| formula | space group | case | method | result |
|---|---|---|---|---|
| LaScSb₂ | P4/mmm | - | ML-r2SCAN+rVV10 | bulk-to-shear modulus ratio 1.89 |
| AgAuF | P3m1 | - | ML-r2SCAN | maximum plasma energy ħω_p 5.78 eV |
| Mo₂Zn₈Ga | C2/m | - | ML-r2SCAN | total density of states (TDOS) at E_F 0.301 per eV per atom |
| Sc₄Rh₃Al | P4/mmm | - | ML-r2SCAN | RMS Fermi velocity 5.00 ×10⁵ m/s |
| Mg₈Cr₂In | Cm | - | ML-r2SCAN | reflectivity for light of wavelength 550 nm 71.4 % |
| La₂IrCuTa₄ | Amm2 | - | ML-r2SCAN | imaginary dielectric function ε_2 (interband only) at 1.25 eV 36.5 |
| Ge₂SrYN₄ | P2/m | - | ML-r2SCAN | atomisation energy per atom 4.89 eV per atom |
| GdLu₁₇Ga₆O₃₆ | Cm | - | ML-r2SCAN | maximum local magnetic moment 7.0 Bohr magnetons |
| CsK₂SnPS₆ | P6₃mc | - | ML-r2SCAN+rVV10 shifted to the HSE06 gap | 589 nm refractive index 2.13 |
| Sr₆SiSn₂Te₂Se₈ | I-42d | 300 K | ML-r2SCAN+rVV10 | lattice contribution to the thermal diffusivity 0.56 mm²/s |
| CaMgRh2O5 | Pnnm | - | ML-r2SCAN | bulk modulus of elasticity 168 GPa |
| Ca₂Zr₈AlN₁₅ | P6₃ | - | ML-r2SCAN+rVV10 | Young modulus 201 GPa |
| Li₃Y₈Bi₂SbTe₅Se₃ | P4/mmm | - | ML-r2SCAN+rVV10 | product of resistivity and electron mean free path along the least favourable axis 72 ×10⁻¹⁶ Ω m² |
| AlCuNi₂Pt₄ | Pmmn | - | ML-r2SCAN | longitudinal sound velocity 4.64 km s⁻¹ |
| Ba6Y6P4Ir2O25 | Pm | - | ML-r2SCAN | ∂E_g/∂p 10 meV/GPa |
| La₂WO₆ | P2₁/c | 300 K | ML-r2SCAN | frequency at 50% cumulative lattice thermal conductivity 40.6 cm⁻¹ |
| Fe₄Au₃ | I4/mmm | - | ML-r2SCAN | reflectivity for light of wavelength 633 nm 62.2 % |
| Rb₂LiGaBr₆ | P-3m1 | - | ML-r2SCAN+SOC | SOC-induced conduction-band spin splitting 0.0 meV |
| Cu₆MgGe | P-6m2 | - | ML-r2SCAN | daylight transmittance of a 10 nm film 34.1 % |
| Zr₃AlSi₃B | P-1 | - | ML-r2SCAN | imaginary dielectric function ε_2 (interband only) at 5 eV 12.5 |
| I4₁md TaP(001) grown on Pnma CoB(210) | - | - | ML-r2SCAN+rVV10 | Φ(TaP) − Φ(CoB) -0.92 eV |
| K₂GeBr₄ | Fdd2 | - | ML-HSE06 | predicted electronic band gap E_g with SOC included 3.97 eV |
| Ba₃Ga₂O₆ | I4/mmm | - | ML-r2SCAN shifted to the HSE06 gap | direct absorption onset at α = 1 μm⁻¹ 3.11 eV |
| La₂Hf₄SnN₈ | R-3c | - | ML-HSE06 | predicted lowest direct bandgap 1.41 eV |
| BeAlPSe | P3m1 | - | ML-r2SCAN+rVV10 and r2SCAN | binding energy of the electron polaron 20 meV |
| Ca₅Ir₂Bi | I4/mcm | - | ML-r2SCAN | fraction of incident sunlight absorbed by an opaque specimen 56.9 % |
| CaLaMg₂Pd₄ | R-3m | - | ML-r2SCAN | ρ_0λ product 15.5 ×10⁻¹⁶ Ω m² |
| TlInNi₂I₇Cl | P4/nbm | 300 K | ML-r2SCAN+U+rVV10 | κ_lat (c axis) 0.37 W/mK |
| LaRhAg₂ | I4/mmm | - | ML-r2SCAN | daylight transmittance of a 10 nm film 23.3 % |
| MgYPtCu | Amm2 | - | ML-r2SCAN | bulk-to-shear modulus ratio 2.79 |
| Zr₂SiTe₂Se₄ | P-1 | - | ML-HSE06 | high-frequency polarizability α_∞ 43.0 Å³ per formula unit |
| La₆NiB₂ | Amm2 | - | ML-r2SCAN | product of resistivity and electron mean free path along the least favourable axis 35.9 ×10⁻¹⁶ Ω m² |